# A fitted model's guesses for known or invented materials

When the (02-21) surface of Ba6Y2W3O18 (R-3m) is calculated with ML-r²SCAN, the ionization potential is 4.55 eV.
When a Ta3Ir/a-HfSiO4 stack is calculated with ML-r²SCAN (remark: a learned potential made the glass; this method failed a lab check), the effective work function is 4.16 eV.
We ran ML-r²SCAN on PbZn(AlO3)2 (R-3) and found that its mh* is 2.20 m_0.
We ran ML-r2SCAN+rVV10 on Zr9Sc9SnN13 (P2/m) and found that its ħω_p is 3.03 eV.